Formula, Space group, System, Functional, ΔE_CH3* (RPBE) [eV]
YPdSn3, Cmmm, (100) surface, ML-RPBE, 0.76